These calculated values have been blurred a little, so none is exact

| Formula | Symmetry | System | Theory | Result |
|---|---|---|---|---|
| alpha-Al2O3 | R-3c | substitutional Cl on the O site in the first coordination shell of the H_i defect | approximate HSE06 | binding energy associated with Cl_O(+1) + H_i(-1) → Cl_O–H_i(0) 1.45 eV |
| zinc-blende CdTe | F-43m | single H interstitial next to a vacancy on the Te sublattice | approximate HSE06 | defect-pair binding energy for v_Te(0) + H_i(-1) → v_Te–H_i(-1) 1.22 eV |
| wurtzite GaN | - | H at an interstitial site and the H_i defect on neighbouring sites | approximate HSE06 | binding energy (positive if they attract) (H_i(-1) + H_i(+1) → H_i–H_i(0)) 1.43 eV |
| α-quartz GeO2 | - | 1NN complex of the P_Ge substitutional defect with one N atom in place of a host O atom | approximate HSE06 | stabilization energy of the pair in N_O(+1) + P_Ge(+1) → N_O–P_Ge(+2) -1.09 eV |